Predictions of a model fitted to DFT for materials that may not exist (not simulated directly)

We ran an ML model of the study of adsorption in HSE06+D4 (starting from r2SCAN+rVV10's structures) on a (001)-oriented surface of monoclinic Ag1 Al1 Cd1 Te3 (space group C2/c) and found that its adsorption energy of S by HSE06+D4 is 0.50 eV.